According to ML-r2SCAN+rVV10, amorphous tin hafnium indium oxide (Sn$_{0.81}$Hf$_{0.12}$In$_{0.07}$O$_{1.965}$) (remark: a learned potential made the glass) has a formation energy of -1.98 eV/atom.
According to ML-r2SCAN+rVV10, amorphous Sr67Na33 oxide (remark: a learned potential made the glass) has a formation energy of -2.44 eV/atom.
According to ML-r2SCAN+rVV10, amorphous hafnium tantalum germanium oxide (Ta/(Hf+Ta+Ge) = 0.28, Ge/(Hf+Ta+Ge) = 0.24) (remark: a learned potential made the glass) has a formation energy of -3.03 eV/atom.
At the ML-r²SCAN level, Mo-Hf metallic glass (27 at.% Hf, balance Mo) (remark: a learned potential made the glass) shows a formation energy of 0.19 eV/atom.
At the ML-r2SCAN+rVV10 level, a-NbSiON (24.2 at.% Nb, 7.6 at.% Si, 53.2 at.% O and 15 at.% N) (remark: a learned potential made the glass) shows a formation energy of -2.48 eV/atom.
At the ML-r2SCAN+rVV10 level, amorphous calcium aluminum silicon oxide (Al/(Ca+Al+Si) = 0.3, Si/(Ca+Al+Si) = 0.09) (remark: a learned potential made the glass) shows a formation energy of -3.24 eV/atom.
According to ML-r²SCAN, amorphous Co37Fe38B16Ta9 (remark: a learned potential made the glass) has a formation energy of 0.02 eV/atom.
At the ML-r2SCAN+rVV10 level, amorphous hafnium tantalum silicon oxide (Ta/(Hf+Ta+Si) = 0.23, Si/(Hf+Ta+Si) = 0.18) (remark: a learned potential made the glass) shows a formation energy of -3.40 eV/atom.